Task: estimate the ML-r2SCAN+D4 result for the (10-14) surface of Mn3CrS8 (R-3m).
Answer: work function 5.97 eV

Q: What does ML-r2SCAN+rVV10 give for a neutral Bi vacancy in YBi3S6 (P21/m) (Bi-rich)?
A: The E_f is 2.88 eV.